Estimated by a model fitted to DFT

Crystal	Functional	Remark	Result
ZrRu(100) on Mo3Si(100)	ML-predicted r2SCAN+rVV10	-	work of interfacial separation 4.77 J m-2
Y2Si2O7(110)–RuAl(110) interface	ML-predicted r2SCAN+rVV10	this method failed a lab check: a work of adhesion's change between two substrates	work of separation (WoS) 1.15 J m-2
Nb(110) on YCuO2(10-10)	ML-predicted r2SCAN+rVV10	this method failed a lab check: work of separation	work of interfacial separation 2.19 J m-2
Ti2N(101)–Sr(111) interface	ML-predicted r2SCAN+rVV10	this method has passed no lab check, and failed one on pairs that react	work of separation (WoS) 1.48 J m-2
YSe(100) on Ti2O(01-11)	ML-predicted r2SCAN+rVV10	-	work of interfacial separation 1.36 J m-2
ThN(100) on CaWO4(101)	ML-predicted r2SCAN+rVV10	this method failed a lab check: work of separation	work of interfacial separation 1.15 J m-2
P6/mmm YbSi2(10-11) on P63mc CdBr2(0001)	ML-predicted r2SCAN+rVV10	this method failed a lab check: work of separation	work of interfacial separation 0.34 J m-2
Nb2GaC(0001) on SrCuAs(10-12)	ML-predicted r2SCAN+rVV10	this method failed a lab check: work of separation	work of interfacial separation 2.57 J m-2
TiAl3(001) on Nb5Se4(110)	ML-predicted r2SCAN+rVV10	-	work of interfacial separation 1.97 J m-2
ZrN(100) on Ga2AsP(100) [zincblende (110)]	ML-predicted r2SCAN+rVV10	this method failed a lab check: work of separation	work of interfacial separation 1.23 J m-2
Pt(110) on Bi2Sn2O7(110)	ML-predicted r2SCAN+rVV10	this method failed a lab check: work of separation	work of interfacial separation 1 J m-2
rhombohedral GeTe(11-20) on La3TaO7(001)	ML-predicted r2SCAN+rVV10	-	work of interfacial separation 0.67 J m-2
Nb(100) on Pt2Ge3(201)	ML-predicted r2SCAN+rVV10	-	work of interfacial separation 4.21 J m-2
PbTe(110) on SnSe2(0001)	ML-predicted r2SCAN+rVV10	-	work of interfacial separation 0.36 J m-2
Fm-3m LiBr(100) on P41212 SiO2(001)	ML-predicted r2SCAN+rVV10	-	work of interfacial separation 1.07 J m-2
HoTl(111) on Na2PtO2(011)	ML-predicted r2SCAN+rVV10	this method failed a lab check: work of separation	work of interfacial separation 1.3 J m-2